Au (111) on a Ta2O5 (110) substrate / ML-r²SCAN+rVV10 with HSE06 band edges / electron injection barrier 2.71 eV
K (110) on a HfSiO4 (100) substrate / ML-r²SCAN+rVV10 with HSE06 band edges / electron injection barrier 1.52 eV
Bi (0001) on a tetragonal zirconia-structured ZrO2 (101) substrate / ML-r²SCAN+rVV10 with HSE06 band edges / electron injection barrier 1.68 eV
Na (110) on a SnO2 (101) substrate / ML-r²SCAN+rVV10 with HSE06 band edges / electron injection barrier -0.51 eV
Sn (100) on a tetragonal zirconia-structured ZrO2 (101) substrate / ML-r²SCAN+rVV10 with HSE06 band edges / electron injection barrier 1.46 eV
Rh (001) on an YVO4 (110) substrate / ML-r²SCAN+rVV10 with HSE06 band edges / electron injection barrier 0.69 eV
Ni (111) on a Li3PO4 (010) substrate / ML-r²SCAN+rVV10 with HSE06 band edges / electron injection barrier 4.32 eV
Cd (0001) on a ZrSiO4 (100) substrate / ML-r²SCAN+rVV10 with HSE06 band edges / electron injection barrier 1.45 eV
CuZn (110) on a LaGaO3 (010) substrate / ML-r²SCAN+rVV10 with HSE06 band edges / electron injection barrier 2.70 eV
Mg (0001) on a Sn-terminated CaSnO3 (010) substrate / ML-r²SCAN+rVV10 with HSE06 band edges / electron injection barrier 0.34 eV
Ag (111) on a SrO-terminated SrTiO3 (001) substrate / ML-r²SCAN+rVV10 with HSE06 band edges / electron injection barrier 1.64 eV
Ag (111) on a rutile-structured GeO2 (110) substrate / ML-r²SCAN+rVV10 with HSE06 band edges / electron injection barrier 0.35 eV
Al3Sc (111) on a GaPO4 (01−12) substrate / ML-r²SCAN+rVV10 with HSE06 band edges / electron injection barrier 2.03 eV
La(111) on SrO(110) (rock salt structure) / ML-r²SCAN+rVV10 with HSE06 band edges / electron injection barrier 0.59 eV
Tl (0001) on a β-gallia-structured Al2O3 (100) substrate / ML-r²SCAN+rVV10 with HSE06 band edges / electron injection barrier 2.12 eV
In (101) on a SnO (001) substrate / ML-r²SCAN+rVV10 with HSE06 band edges / electron injection barrier -0.36 eV
Cu (111) on a ZnAl2O4 (001) substrate / ML-r²SCAN+rVV10 with HSE06 band edges / electron injection barrier 2.64 eV
Ni (001) on a Li2O (111) substrate / ML-r²SCAN+rVV10 with HSE06 band edges / electron injection barrier 4.33 eV
Pt (001) on a BeO (10−10) substrate / ML-r²SCAN+rVV10 with HSE06 band edges / electron injection barrier 6.06 eV
Ni (001) on a Si2N2O (010) substrate / ML-r²SCAN+rVV10 with HSE06 band edges / electron injection barrier 4.17 eV
Ta (110) on a TiO2-terminated SrTiO3 (001) substrate / ML-r²SCAN+rVV10 with HSE06 band edges / electron injection barrier 0.07 eV
Ti (0001) on a baddeleyite-structured ZrO2 (001) substrate / ML-r²SCAN+rVV10 with HSE06 band edges / electron injection barrier 0.83 eV
Cd (0001) on a BaO-terminated BaTiO3 (001) substrate / ML-r²SCAN+rVV10 with HSE06 band edges / electron injection barrier 1.35 eV
Zr (0001) on a ScPO4 (100) substrate / ML-r²SCAN+rVV10 with HSE06 band edges / electron injection barrier 1.67 eV